Estimated by a model fitted to DFT

Task: estimate the surrogate HSE result for a zirconium substitutional on lanthanum neighboring vanadium at an interstitial site in rhombohedral lanthanum aluminate (R-3c) (remark: shallow levels aren't counted).
Answer: transition level above valence band (0/-1) 5 eV

Task: estimate the surrogate HSE06 result for a complex of a Si_Al substitution and interstitial carbon in α-Al2O3 (R-3c) (remark: shallow levels aren't counted).
Answer: ε(+3/+2) above the valence band maximum 2.17 eV

Task: estimate the ML-HSE06 result for substitutional W on the Zr site adjacent to the V_O defect in HfZrO4 (Pc) (an ordered alloy) (remark: shallow levels aren't counted).
Answer: +1/0 charge-state transition energy above the VBM 3.83 eV

Q: What does estimated HSE06 give for the complex formed by an interstitial vanadium atom and an interstitial Na atom in Si-I (remark: shallow levels aren't counted)?
A: The donor level (+/0) above Ev is 0.92 eV.

Task: estimate the surrogate HSE06 result for an Ag atom occupying a Hf site next to Al substituting for Hf in HfO2 (Pca21) (remark: shallow levels aren't counted).
Answer: -3/-4 level, VBM-referenced 2.19 eV

Q: What does ML-HSE06 give for one Ca atom in place of a host Si atom and substitutional Al on the C site on neighbouring sites in 4H-SiC (remark: shallow levels aren't counted)?
A: The location of ε(+1/0) above the valence band edge is 1.16 eV.